Estimated by a model fitted to DFT

{"formula": "Al(111) in contact with Nb2O5(111)", "xc": "estimated r2SCAN+rVV10", "remark": "this method failed a lab check: a work of adhesion's change between two substrates", "work of separation [J/m²]": 1.1}
{"formula": "Pd3S(111) (Cmcm) grown on Cu(100) (Fm-3m)", "xc": "estimated r2SCAN+rVV10", "work of separation [J/m²]": 3.34}
{"formula": "P6/mmm TaB2(10-12) on F-43m SiC(100)", "xc": "estimated r2SCAN+rVV10", "remark": "this method failed a lab check: work of separation", "work of separation [J/m²]": 4.9}
{"formula": "V3S(110) (I-42m) grown on Li3Sb(110) (Fm-3m)", "xc": "estimated r2SCAN+rVV10", "remark": "this method failed a lab check: work of separation", "work of separation [J/m²]": 1.32}
{"formula": "P6/mmm MgB2(10-11) on P63/mmc NiSb(10-10)", "xc": "estimated r2SCAN+rVV10", "work of separation [J/m²]": 1.31}
{"formula": "Sn(101) (I4_1/amd) grown on Ba2ZnN2(110) (I4/mmm)", "xc": "estimated r2SCAN+rVV10", "remark": "this method failed a lab check: work of separation", "work of separation [J/m²]": 1.01}
{"formula": "Sr(111) in contact with NiGe(111)", "xc": "estimated r2SCAN+rVV10", "remark": "this method has passed no lab check, and failed one on pairs that react", "work of separation [J/m²]": 1.92}
{"formula": "LaCd(100) (Pm-3m) grown on CdF2(110) (Fm-3m)", "xc": "estimated r2SCAN+rVV10", "remark": "this method failed a lab check: work of separation", "work of separation [J/m²]": 2.93}
{"formula": "Co(100) (Fm-3m) grown on Li(110) (Im-3m)", "xc": "estimated r2SCAN+rVV10", "work of separation [J/m²]": 2.14}
{"formula": "VN(100) (Fm-3m) grown on BiInO3(110) (Pna2_1)", "xc": "estimated r2SCAN+rVV10", "remark": "this method failed a lab check: work of separation", "work of separation [J/m²]": 0.92}
{"formula": "Fm-3m Rh(110) on Fm-3m Pt(111)", "xc": "estimated r2SCAN+rVV10", "work of separation [J/m²]": 4.19}
{"formula": "Pr2O3(0001) (P-3m1) grown on Zn2V2O7(110) (C2/m)", "xc": "estimated r2SCAN+rVV10", "work of separation [J/m²]": 1.5}
{"formula": "LaRh(001) (Cmcm) grown on Fe(111) (Im-3m)", "xc": "estimated r2SCAN+rVV10", "work of separation [J/m²]": 2.83}
{"formula": "CdS(10-10) (P6_3mc) grown on K2O(110) (Fm-3m)", "xc": "estimated r2SCAN+rVV10", "work of separation [J/m²]": 0.82}
{"formula": "HfB12(100) (Fm-3m) grown on HfMo2(100) (Fd-3m)", "xc": "estimated r2SCAN+rVV10", "work of separation [J/m²]": 6.43}
{"formula": "Ru(0001) on NbSi2(11−21) (C40 structure)", "xc": "estimated r2SCAN+rVV10", "remark": "this method has passed no lab check, and failed one on pairs that react", "work of separation [J/m²]": 5.11}
{"formula": "Pca21 HfO2(210) on Pnma SrZnO2(100)", "xc": "estimated r2SCAN+rVV10", "work of separation [J/m²]": 1.41}
{"formula": "Cmcm NiB(010) on Pm-3m Ni3Si(110)", "xc": "estimated r2SCAN+rVV10", "work of separation [J/m²]": 4.02}
{"formula": "PtS2(0001) (P-3m1) grown on CdTe(111)B (F-43m)", "xc": "estimated r2SCAN+rVV10", "work of separation [J/m²]": 0.3}
{"formula": "Ni(100) (Fm-3m) grown on SnO2(100) (P4_2/mnm)", "xc": "estimated r2SCAN+rVV10", "remark": "this method failed a lab check: work of separation", "work of separation [J/m²]": 2.01}
{"formula": "V8N(100) (P4_2/mnm) grown on Ni(111) (Fm-3m)", "xc": "estimated r2SCAN+rVV10", "work of separation [J/m²]": 5.43}
{"formula": "TbHg(111) (Pm-3m) grown on BeSe(110) (F-43m)", "xc": "estimated r2SCAN+rVV10", "remark": "this method failed a lab check: work of separation", "work of separation [J/m²]": 1.19}
{"formula": "ScAs(100) (Fm-3m) grown on HfB12(100) (Fm-3m)", "xc": "estimated r2SCAN+rVV10", "work of separation [J/m²]": 2.37}
{"formula": "LaOBr(001) (P4/nmm) grown on SrF2(110) (Fm-3m)", "xc": "estimated r2SCAN+rVV10", "work of separation [J/m²]": 0.23}